Estimated by a model fitted to DFT

gold(110)/RbNdO2(10-14) / ML-predicted r2SCAN+rVV10 (remark: this method failed a lab check: work of separation) / work of interfacial separation: 0.96 J/m^2
platinum(111)/HfW2(110) / ML-predicted r2SCAN+rVV10 / work of interfacial separation: 6.34 J/m^2
gallium(001)/chromium sulfide bromide (001) / ML-predicted r2SCAN+rVV10 (remark: this method failed a lab check: work of separation) / work of interfacial separation: 0.3 J/m^2
hexagonal yttrium disilicide (11-20)/tungsten diphosphide (010) / ML-predicted r2SCAN+rVV10 / work of interfacial separation: 1.13 J/m^2
ZrRh3(111)/boron suboxide (0001) / ML-predicted r2SCAN+rVV10 (remark: this method failed a lab check: work of separation) / work of interfacial separation: 4.73 J/m^2
film of barium(110) on ditungsten carbide (101) (ζ-Fe2N type) / ML-predicted r2SCAN+rVV10 (remark: this method has passed no lab check, and failed one on pairs that react) / work of separation (WoS): 2.19 J/m^2
silver(100)/zinc diphosphide (001) / ML-predicted r2SCAN+rVV10 (remark: this method failed a lab check: work of separation) / work of interfacial separation: 1.15 J/m^2
R-3m Sb(0001) on P63/mmc Ti(0001) / ML-predicted r2SCAN+rVV10 / work of interfacial separation: 1.86 J/m^2
titanium disilicide (021) [Cmcm]/lutetium(0001) / ML-predicted r2SCAN+rVV10 / work of interfacial separation: 3.29 J/m^2
ditungsten carbide (111)/hexagonal niobium nitride (10-11) / ML-predicted r2SCAN+rVV10 / work of interfacial separation: 4.39 J/m^2
TiW(110) [bcc (110)]/niobium(110) / ML-predicted r2SCAN+rVV10 / work of interfacial separation: 5.4 J/m^2
Fd-3m LaPt2(111) on Pm-3m NbIr3(110) / ML-predicted r2SCAN+rVV10 / work of interfacial separation: 4.23 J/m^2
I4/mmm Hf3Te2(001) on Fd-3m LuIr2(111) / ML-predicted r2SCAN+rVV10 / work of interfacial separation: 1.31 J/m^2
C2/m CoGe(001) on Pm-3m KZnF3(100) / ML-predicted r2SCAN+rVV10 (remark: this method failed a lab check: work of separation) / work of interfacial separation: 1.23 J/m^2
cobalt disilicide (110)/niobium diboride (10-11) / ML-predicted r2SCAN+rVV10 / work of interfacial separation: 3.16 J/m^2
actinium dihydride (110)/tungsten disilicide (001) / ML-predicted r2SCAN+rVV10 / work of interfacial separation: 1.7 J/m^2
titanium nitride (100)/Cu3AsS4(010) / ML-predicted r2SCAN+rVV10 (remark: this method failed a lab check: work of separation) / work of interfacial separation: 1.13 J/m^2
P4/nmm PaAs2(001) on Pnma Sb2Se3(100) / ML-predicted r2SCAN+rVV10 (remark: this method failed a lab check: work of separation) / work of interfacial separation: 0.54 J/m^2
I-42d CuInS2(103) on P42/m La2Pd2O5(100) / ML-predicted r2SCAN+rVV10 / work of interfacial separation: 1.32 J/m^2
Fe3Al2Si4(001)/ruthenium(0001) / ML-predicted r2SCAN+rVV10 / work of interfacial separation: 4.77 J/m^2
lanthanum hexaboride (111)/gold(100) / ML-predicted r2SCAN+rVV10 / work of interfacial separation: 1.88 J/m^2
nickel monoaluminide (110)/Ti2GaN(0001) / ML-predicted r2SCAN+rVV10 / work of interfacial separation: 4.4 J/m^2
hafnium monosilicide (001)/hafnium dihydride (101) / ML-predicted r2SCAN+rVV10 / work of interfacial separation: 2.23 J/m^2
Na2HgO2(001)/Na4OI2(001) / ML-predicted r2SCAN+rVV10 / work of interfacial separation: 0.29 J/m^2